Output of a DFT surrogate for materials that may not exist (not simulated directly).

ML-HSE06 with spin–orbit coupling gives In0.25Ga0.75As/ZnS0.625Se0.25Te0.125 on GaAs(001) (remark: this method failed a lab check) an Ev(first layer) - Ev(second layer) of 0.92 eV.
ML-HSE06 with spin–orbit coupling predicts that GaAs/Si0.875Sn0.125 on Ge(001) (remark: this method failed a lab check) has an Ev(first layer) - Ev(second layer) of -0.09 eV.
ML-HSE06 with spin–orbit coupling gives the GaAs₁₋ₓSbₓ (x = 0.875)/indium arsenide interface on a (110) GaSb substrate (remark: this method failed a lab check) an Ev(first layer) - Ev(second layer) of 0.56 eV.
ML-HSE06 with spin–orbit coupling predicts that the InₓGa₁₋ₓAs (x = 0.375)/Al₀.₁₂₅Ga₀.₈₇₅As₀.₁₈₇₅P₀.₈₁₂₅ interface on a (110) GaAs substrate (remark: this method failed a lab check) has an Ev(first layer) - Ev(second layer) of 0.53 eV.
ML-HSE06 with spin–orbit coupling predicts that the GaAs₁₋ₓPₓ (x = 0.125)/Al₀.₆₈₇₅Ga₀.₃₁₂₅As₀.₈₁₂₅Sb₀.₁₈₇₅ interface on a (001) InP substrate (remark: this method failed a lab check) has an Ev(first layer) - Ev(second layer) of 0.23 eV.
ML-HSE06 with spin–orbit coupling gives the In₀.₄₃₇₅Ga₀.₅₆₂₅As₀.₆₈₇₅P₀.₃₁₂₅/ZnₓCd₁₋ₓS (x = 0.6875) interface on a (110) Ge substrate (remark: this method failed a lab check) an Ev(first layer) - Ev(second layer) of 1.48 eV.
ML-HSE06 with spin–orbit coupling predicts that the gallium arsenide/In₀.₆₂₅Al₀.₀₆₂₅Ga₀.₃₁₂₅As₀.₆₂₅P₀.₃₇₅ interface on a (001) GaAs substrate (remark: this method failed a lab check) has an Ev(first layer) - Ev(second layer) of 0.01 eV.
ML-HSE06 with spin–orbit coupling gives the Si₁₋ₓGeₓ (x = 0.3125)/Si₁₋ₓGeₓ (x = 0.78125) interface on a (110) Si₀.₂₅Ge₀.₇₅ substrate (remark: this method failed a lab check) an Ev(first layer) - Ev(second layer) of -0.30 eV.
ML-HSE06 with spin–orbit coupling gives the In₀.₆₂₅Al₀.₃₇₅As₀.₆₈₇₅Sb₀.₃₁₂₅/Al₀.₅Ga₀.₅As₀.₂₅Sb₀.₇₅ interface on a (001) GaSb substrate (remark: this method failed a lab check) an Ev(first layer) - Ev(second layer) of -0.21 eV.
ML-HSE06 with spin–orbit coupling gives the ZnₓMg₁₋ₓSe (x = 0.75)/In₀.₈₁₂₅Al₀.₁₂₅Ga₀.₀₆₂₅As₀.₈₇₅Sb₀.₁₂₅ interface on a (001) InP substrate (remark: this method failed a lab check) an Ev(first layer) - Ev(second layer) of -1.21 eV.
ML-HSE06 with spin–orbit coupling predicts that the Al₀.₂₅Ga₀.₇₅As₀.₈₁₂₅P₀.₁₈₇₅/AlₓGa₁₋ₓAs (x = 0.8125) interface on a (110) GaAs substrate (remark: this method failed a lab check) has an Ev(first layer) - Ev(second layer) of 0.27 eV.
ML-HSE06 with spin–orbit coupling gives the In₀.₆₂₅Al₀.₃₁₂₅Ga₀.₀₆₂₅As₀.₇₅P₀.₂₅/In₀.₄₃₇₅Al₀.₁₈₇₅Ga₀.₃₇₅As₀.₈₇₅Sb₀.₁₂₅ interface on a (001) GaSb substrate (remark: this method failed a lab check) an Ev(first layer) - Ev(second layer) of -0.24 eV.
ML-HSE06 with spin–orbit coupling gives the In₀.₃₁₂₅Ga₀.₆₈₇₅As₀.₅₆₂₅P₀.₄₃₇₅/AlAs₁₋ₓPₓ (x = 0.6875) interface on a (001) In₀.₀₆₂₅Ga₀.₉₃₇₅Sb substrate (remark: this method failed a lab check) an Ev(first layer) - Ev(second layer) of 0.43 eV.
ML-HSE06 with spin–orbit coupling gives the Hg₀.₅Zn₀.₅S₀.₃₇₅Se₀.₆₂₅/Al₀.₀₆₂₅Ga₀.₉₃₇₅As₀.₆₂₅Sb₀.₃₇₅ interface on a (001) GaAs substrate (remark: this method failed a lab check) an Ev(first layer) - Ev(second layer) of -1.01 eV.
ML-HSE06 with spin–orbit coupling predicts that the InₓGa₁₋ₓAs (x = 0.875)/Hg₀.₄₃₇₅Zn₀.₅Mg₀.₀₆₂₅S₀.₈₇₅Te₀.₁₂₅ interface on a (001) In₀.₇₅Al₀.₂₅As substrate (remark: this method failed a lab check) has an Ev(first layer) - Ev(second layer) of 0.53 eV.
ML-HSE06 with spin–orbit coupling gives AlSb/In0.875Al0.125As on InAs0.0625P0.9375(001) (remark: this method failed a lab check) an Ev(first layer) - Ev(second layer) of 0.43 eV.